Machine-learning estimates, not calculations

Formula; Functional; Remark; Interfacial work of separation [J/m²]
P63/mmc BN(0001) on Cmc21 Al4CO4(110); ML-predicted r2SCAN+rVV10; -; 0.39
tetragonal HfO2 (100)/rhombohedral Ba2BiSbO6 (11-20) interface; ML-predicted r2SCAN+rVV10; -; 2.07
orthorhombic Pd3S (111)/hexagonal WB2 (0001) interface; ML-predicted r2SCAN+rVV10; -; 4.37
cubic Th3Sb4 (110)/cubic YPtSb (110) interface; ML-predicted r2SCAN+rVV10; -; 1.72
cubic ErMg (110)/tetragonal Zr3Ge (100) interface; ML-predicted r2SCAN+rVV10; -; 2.56
cubic Pd3Sn (110)/hexagonal SrAg5 (0001) interface; ML-predicted r2SCAN+rVV10; -; 2.67
cubic HoHg (110)/orthorhombic Pd7Se4 (010) interface; ML-predicted r2SCAN+rVV10; -; 3.22
Imma BaAg2(011) on I41/amd Mo2N(101); ML-predicted r2SCAN+rVV10; -; 2.07
orthorhombic Cu3Ge (001)/rhombohedral RbTbS2 (10-11) interface; ML-predicted r2SCAN+rVV10; this method failed a lab check: work of separation; 0.63
cubic Mo (100)/orthorhombic Sr2SnS4 (100) interface; ML-predicted r2SCAN+rVV10; this method failed a lab check: work of separation; 2.17
tetragonal ZrSiS (001)/tetragonal Ba3SiO5 (001) interface; ML-predicted r2SCAN+rVV10; this method failed a lab check: work of separation; 0.5
cubic Ti3AlC (100)/hexagonal Ti3AlC2 (0001) interface; ML-predicted r2SCAN+rVV10; -; 3.91
hexagonal PtSn (10-10)/cubic AlAs (110) interface; ML-predicted r2SCAN+rVV10; this method failed a lab check: work of separation; 1.64
cubic IrAs3 (100)/triclinic Nb2Se9 (001) interface; ML-predicted r2SCAN+rVV10; -; 1.07
cubic InP (110)/cubic K2Pt (110) interface; ML-predicted r2SCAN+rVV10; -; 1.03
trigonal Ba3MgNb2O9 (01-11)/hexagonal Al5C3N (0001) interface; ML-predicted r2SCAN+rVV10; -; 1.59
hexagonal Sc5Si3 (10-10)/rhombohedral KLaO2 (10-14) interface; ML-predicted r2SCAN+rVV10; this method failed a lab check: work of separation; 1.19
hexagonal WC (10-10)/hexagonal Tc (10-10) interface; ML-predicted r2SCAN+rVV10; -; 5.2
P63/mmc Sr(0001) on Pm-3m TiIr3(111); ML-predicted r2SCAN+rVV10; -; 2.64
orthorhombic SrSnO3 (001)/monoclinic Pb2O3 (100) interface; ML-predicted r2SCAN+rVV10; -; 0.98
hexagonal MoP (10-11)/cubic ThGe (100) interface; ML-predicted r2SCAN+rVV10; -; 3.17
orthorhombic Cu3Sn (001)/cubic YPd3 (110) interface; ML-predicted r2SCAN+rVV10; -; 2.76
hexagonal Dy (10-10)/cubic LaZn (110) interface; ML-predicted r2SCAN+rVV10; -; 1.91
monoclinic As2Te3 (201)/cubic TbN (100) interface; ML-predicted r2SCAN+rVV10; -; 0.57
hexagonal VB2 (10-12)/tetragonal Gd2BiO2 (001) interface; ML-predicted r2SCAN+rVV10; -; 2.74
cubic FeRh (110)/cubic Au (111) interface; ML-predicted r2SCAN+rVV10; -; 3.01
Pm-3m NdHg(110) on I4/mmm In(110); ML-predicted r2SCAN+rVV10; -; 1.52
hexagonal Zr (0001)/cubic RhSi (111) interface; ML-predicted r2SCAN+rVV10; -; 4.8
I4/mmm Pt2Si(112) on Fm-3m Th(100); ML-predicted r2SCAN+rVV10; -; 3.74
R-3m Sb2Te2Se(0001) on C2/m AlNbO4(001); ML-predicted r2SCAN+rVV10; -; 0.26
hexagonal Pm (0001)/trigonal SrMg2N2 (0001) interface; ML-predicted r2SCAN+rVV10; this method failed a lab check: work of separation; 1.88
monoclinic Pt3Si (11-1)/rhombohedral NaBiO3 (0001) interface; ML-predicted r2SCAN+rVV10; this method failed a lab check: work of separation; 2.06